Estimated by a model fitted to DFT

4H-SiC in P6<sub>3</sub>mc, germanium–lutetium defect pair (Ge<sub>Si</sub>–Lu<sub>C</sub>) | surrogate HSE06 (remark: shallow levels aren't counted) | charge-state transition level (+1/0) referenced to the VBM 1.53 eV
θ-Al<sub>2</sub>O<sub>3</sub>, calcium–phosphorus defect pair (Ca<sub>Al</sub>–P<sub>O</sub>) | ML-predicted HSE06 (remark: shallow levels aren't counted) | charge-state transition level (+2/0) referenced to the VBM 2.26 eV
monoclinic HfO<sub>2</sub>, calcium–selenium defect pair (Ca<sub>Hf</sub>–Se<sub>O</sub>) | ML-HSE06 (remark: shallow levels aren't counted) | charge-state transition level (0/-2) referenced to the VBM 2.5 eV